{"formula": "Au3In on GaN(0001)", "xc": "ML-r2SCAN", "interfacial energy σ [J/m²]": 1.03}
{"formula": "AlN (10-10) with a Mo2B overlayer", "xc": "ML-r2SCAN", "interfacial energy σ [J/m²]": 2.94}
{"formula": "ZrCr2 on BAs(001)", "xc": "ML-r2SCAN", "interfacial energy σ [J/m²]": 0.26}
{"formula": "Si (110) with a NiAl overlayer", "xc": "ML-r2SCAN", "interfacial energy σ [J/m²]": 1.00}
{"formula": "O-terminated diamond (111) with an Ag3In overlayer", "xc": "ML-r2SCAN", "interfacial energy σ [J/m²]": -1.53}
{"formula": "AlSb (001) with a ScPd2Ga overlayer", "xc": "ML-r2SCAN", "interfacial energy σ [J/m²]": 0.35}
{"formula": "GaAs (110) with a Pd2As overlayer", "xc": "ML-r2SCAN", "interfacial energy σ [J/m²]": 0.63}
{"formula": "Si (110) with a VNi2Ga overlayer, with segregated In", "xc": "ML-r2SCAN", "interfacial energy σ [J/m²]": 0.34}
{"formula": "diamond (100) with an YPd3 overlayer", "xc": "ML-r2SCAN", "interfacial energy σ [J/m²]": 4.28}
{"formula": "α-Ga2O3 (0001) with a ScSi overlayer", "xc": "ML-r2SCAN", "interfacial energy σ [J/m²]": -5.18}
{"formula": "Ta5B6 on Si(111), with segregated Y", "xc": "ML-r2SCAN", "interfacial energy σ [J/m²]": 1.06}
{"formula": "diamond (111) with a ZrNi overlayer", "xc": "ML-r2SCAN", "interfacial energy σ [J/m²]": 2.73}
{"formula": "InGaAs2 (110) with an Y5Sn3 overlayer", "xc": "ML-r2SCAN", "interfacial energy σ [J/m²]": -1.08}
{"formula": "MoSi2 on CdZnTe2(110)", "xc": "ML-r2SCAN", "interfacial energy σ [J/m²]": 1.95}
{"formula": "α-Ga2O3 (11-20) with a TiRh3 overlayer", "xc": "ML-r2SCAN", "interfacial energy σ [J/m²]": -0.46}
{"formula": "MoRh3 on diamond(001)", "xc": "ML-r2SCAN", "interfacial energy σ [J/m²]": 4.10}